Estimates, from a fitted model

Columns: ML-estimated band gap [electron volts]; ML-estimated formation enthalpy [eV/atom]
Pt0.97S1.6O0.4 0.95 -0.40
ScMn2AgS6 [Fdd2] 1.24 -1.00
K2PrBr5 4.70 -2.18
La0.98Fe0.95Rh0.05O3 [Pnma, #62] 1.97 -2.84
Ga4SiS4 2.60 -0.75
YTm0.2Lu0.8As2O8 5.59 -2.69
Na5As(O2Cl)2 4.64 -1.94
SrSn0.7Al0.3O3 4.31 -2.80
Ca10Ge16(Ni2S17)3 2.13 -0.94
Y0.1Sc0.9N 1.28 -2.12
Li2In2SiTe6 [Cc] 1.57 -0.56
Pd3Br7 1.52 -0.42
K2VNaS4 2.22 -1.24
Pb0.4Cd0.3Sr0.291Ba0.009MoO4 3.22 -2.05
MgTa1.2Nb0.8O6 4.03 -3.07
Tl4GeSe4 1.41 -0.40
RbEuSnS4 1.57 -1.36
potassium thioarsenate 3.07 -1.04
Cl0.2Cs2I5.8Sn 1.30 -1.09
Ge2.76C0.24N4 3.43 -0.17
Ca2MoO4 1.05 -2.83
Sn0.1Ge0.9S 1.51 -0.35
DyZn3In6Ag3Se15 1.48 -0.71
La2V0.9Cd0.1CoO6 0.51 -2.96